Surrogate-model predictions

VIr$_3$ (110)/TiW (110) [bcc (110)] junction by surrogate r2SCAN+rVV10 -> ideal work of separation (W$_{sep}$) 5.77 J/m^2
Pnma Ir2Si(001) on Cmcm TiSi2(021) by surrogate r2SCAN+rVV10 -> ideal work of separation (W$_{sep}$) 4.13 J/m^2
Ti$_2$N (111)/ZrOS (100) junction by surrogate r2SCAN+rVV10 (remark: this method failed a lab check: work of separation) -> ideal work of separation (W$_{sep}$) 3.03 J/m^2
P63/mmc Hf(10-11) on R-3m TlBiS2(01-12) by surrogate r2SCAN+rVV10 (remark: this method failed a lab check: work of separation) -> ideal work of separation (W$_{sep}$) 2.52 J/m^2
ferroelectric orthorhombic ZrO$_2$ (110)/tetragonal HfO$_2$ (001) junction by surrogate r2SCAN+rVV10 -> ideal work of separation (W$_{sep}$) 2.25 J/m^2
MnAl (001)/IrAs$_3$ (100) junction by surrogate r2SCAN+rVV10 (remark: this method failed a lab check: work of separation) -> ideal work of separation (W$_{sep}$) 2.92 J/m^2
Im-3m Fe(110) on Pm-3m RuAl(110) by surrogate r2SCAN+rVV10 -> ideal work of separation (W$_{sep}$) 4.31 J/m^2
Ag$_2$SO$_4$ (001)/K$_3$Sb (0001) junction by surrogate r2SCAN+rVV10 -> ideal work of separation (W$_{sep}$) 1.26 J/m^2